Machine-learning estimates, not calculations

formula  space group  system  theory  migration barrier [eV]
Y2O3  Ia-3  Sr_{i} diffusion, bixbyite, q = +2  ML-r2SCAN  1.79
GeO2  P3121  I migration by the vacancy mechanism, α-quartz, on O's site, paired with a vacancy of O, charge +3  estimated r2SCAN  2.91
HfO2  Pca21  Cr migration by the interstitial mechanism, polar orthorhombic, charge +6  estimated r2SCAN  2.4
CoSi2  Fm-3m  Lu–vacancy pair moving on the Si sublattice, fluorite-type  surrogate r2SCAN  2.42
SiO2  P3_221  Ge_{i} diffusion, α-quartz, q = -2  surrogate r2SCAN  1.01
ZrO2  P4_2/nmc  Nb–vacancy pair moving on the Zr sublattice, tetragonal, q = -3  surrogate r2SCAN  3.55
ZnTe  F-43m  Ta migration by the interstitial mechanism, zinc-blende, charge +1  estimated HSE06  1.39
YF3  Pnma  Sn_{i} diffusion, orthorhombic, q = +4  ML-estimated r2SCAN  2.17
ZnSe  -  Ge_{i} diffusion, q = 0  ML-r2SCAN  0.66
In2O3  Ia-3  W_{i} diffusion, bixbyite, q = +2  surrogate r2SCAN  2.13
Al2O3  R-3c  Te–vacancy pair moving on the O sublattice, corundum, q = 0  estimated HSE06  5.07
Cu2O  Pn-3m  B_{i} diffusion, cuprite, q = -1  surrogate HSE06  1.21
SiC  F-43m  W_{i} diffusion, 3C, q = 0  ML-HSE06  2.34
Ge  Fd-3m  P migration by the interstitial mechanism, diamond-cubic, charge -1  surrogate HSE06  0.74
Si  -  Y_{i} diffusion, q = +1  surrogate HSE06  1.76
SiGe  F-43m  Br_{i} diffusion, ordered zinc-blende, q = +3  ML-estimated r2SCAN  1.92
YOF  R-3m  Zr_{i} diffusion, rhombohedral, q = 0  ML-predicted r2SCAN  1.94
Sc2O3  Ia-3  Hf_{i} diffusion, bixbyite, q = +2  ML-predicted r2SCAN  2.35
SnO  P4/nmm  Si_{i} diffusion, tetragonal, q = +2  ML-estimated HSE06  1.14
SrTiO3  I4/mcm  Re migration by the interstitial mechanism, tetragonal, charge +2  surrogate r2SCAN  2.17
TiO2  P4_2/mnm  Ge_{i} diffusion, rutile, q = +2  surrogate r2SCAN  0.72
C  Fd-3m  As–vacancy pair moving on the C sublattice, diamond-cubic, q = -1  ML-predicted r2SCAN  8.51
NiSi2  Fm-3m  P–vacancy pair moving on the Ni sublattice, fluorite-type  surrogate r2SCAN  2.55
Ag  -  Cu–vacancy pair moving on the Ag sublattice  ML-predicted r2SCAN  0.65
Si3N4  P6_3/m  C_{i} diffusion, β-phase, q = +2  ML-predicted HSE06  1.07
WS2  P6_3/mmc  As_{i} diffusion, bulk 2H, q = -1  estimated r2SCAN  1.04
InGaAs2  P-4m2  Pt_{i} diffusion, ordered zinc-blende, q = 0  ML-predicted HSE06  0.63
BAs  F-43m  interstitial vanadium diffusion, zinc-blende, q = -1  ML-estimated r2SCAN  2.43
MoS2  P6_3/mmc  H_{i} diffusion, bulk 2H, q = +1  surrogate HSE06  0.58
MgO  -  Cl_{i} diffusion, q = +1  ML-predicted HSE06  1.61
GaN  -  Pd_{i} diffusion, q = +1  ML-estimated r2SCAN  0.64
HfSiO4  I4_1/amd  As–vacancy pair moving on the O sublattice, zircon-type, q = -1  ML-estimated HSE06  4.14